# Properties predicted by machine learning for real and hypothetical materials (not calculations)

Task: estimate the ML-r2SCAN+rVV10 result for amorphous Al70Fe30 oxynitride with 50% N (remark: a learned potential made the glass).
Answer: Young's modulus 171 GPa

Q: What does ML-r2SCAN+rVV10 give for amorphous Al51Si40La9 oxynitride with 20% N (remark: a learned potential made the glass)?
A: The Young's modulus is 128 GPa.

Task: estimate the ML-r2SCAN+rVV10 result for melt-quenched amorphous Zn–Ta–O (29.2 at.% Zn, 11.9 at.% Ta and 58.9 at.% O) (remark: a learned potential made the glass).
Answer: Young's modulus 91 GPa

Task: estimate the ML-r2SCAN+rVV10 result for melt-quenched amorphous SbTeSe (atomic ratio Sb:Te:Se = 38:29:33) (remark: a learned potential made the glass).
Answer: Young's modulus 20 GPa

Task: estimate the ML-r2SCAN+rVV10 result for amorphous Mo70Si18Hf12 oxide (remark: a learned potential made the glass).
Answer: Young's modulus 47 GPa

Task: estimate the ML-r2SCAN+rVV10 result for melt-quenched amorphous Nb–Sn–O (26.8 at.% Nb, 2 at.% Sn and 71.1 at.% O) (remark: a learned potential made the glass).
Answer: Young's modulus 66 GPa

Task: estimate the ML-r2SCAN+rVV10 result for melt-quenched amorphous AsSeS (atomic ratio As:Se:S = 34:52:14) (remark: a learned potential made the glass).
Answer: Young's modulus 14 GPa

Q: What does ML-r2SCAN+rVV10 give for melt-quenched amorphous Hf$_{27.3}$Zr$_{3.3}$Ti$_{2.7}$O$_{66.7}$ (remark: a learned potential made the glass)?
A: The Young's modulus is 148 GPa.

Task: estimate the ML-r2SCAN+rVV10 result for melt-quenched amorphous SbS (atomic ratio Sb:S = 28:72) (remark: a learned potential made the glass).
Answer: Young's modulus 18 GPa

Task: estimate the ML-r2SCAN+rVV10 result for melt-quenched amorphous Al–Si–Hf–O–N (24.6 at.% Al, 11.1 at.% Si, 4 at.% Hf, 46.4 at.% O and 13.9 at.% N) (remark: a learned potential made the glass).
Answer: Young's modulus 155 GPa

Task: estimate the ML-r2SCAN+rVV10 result for amorphous Sn40In39Zn11W10 oxide (remark: a learned potential made the glass).
Answer: Young's modulus 107 GPa

Q: What does ML-r2SCAN+rVV10 give for a-NbZr (atomic ratio Nb:Zr = 79:21, mass density 1.858 g cm⁻³) (remark: a learned potential made the glass)?
A: The Young's modulus is 83 GPa.

Q: What does ML-r2SCAN+rVV10 give for melt-quenched amorphous SbTeSe (atomic ratio Sb:Te:Se = 28:59:13) (remark: a learned potential made the glass)?
A: The Young's modulus is 21 GPa.

Q: What does ML-r2SCAN+rVV10 give for melt-quenched amorphous B–Si–Hf–O (13.5 at.% B, 11.7 at.% Si, 10.3 at.% Hf and 64.4 at.% O) (remark: a learned potential made the glass)?
A: The Young's modulus is 64 GPa.

Q: What does ML-r2SCAN+rVV10 give for amorphous Ga59Nb31W10 oxide (remark: a learned potential made the glass)?
A: The Young's modulus is 72 GPa.

Task: estimate the ML-r2SCAN+rVV10 result for amorphous Ge37Sn16Te34S13 (remark: a learned potential made the glass).
Answer: Young's modulus 32 GPa